Neural-network predictions for real and hypothetical materials (not first-principles results):

ML-r2SCAN+U predicts that HoMn4Al7Ni4O24 in P-1 has a bulk elastic modulus of 216 GPa.
ML-r2SCAN meta-GGA predicts that Ti4C3N in I4/mmm has a bulk elastic modulus of 272 GPa.
ML-r2SCAN meta-GGA predicts that Cd3(SbO4)2 in C2/c has a bulk elastic modulus of 121 GPa.
ML-r2SCAN meta-GGA predicts that NbSn2Te6MoPt21 in Amm2 has a bulk elastic modulus of 125 GPa.
ML-r2SCAN meta-GGA predicts that CeTi2N4 in P3m1 has a bulk elastic modulus of 213 GPa.
ML-r2SCAN+U gives RbK2CrO4 in R-3 a bulk elastic modulus of 35.9 GPa.
ML-r2SCAN+rVV10 predicts that Ca2ScIn9 in P31m has a bulk elastic modulus of 49.7 GPa.
ML-r2SCAN meta-GGA predicts that Mg4Ti2Se9 in C2/m has a bulk elastic modulus of 53 GPa.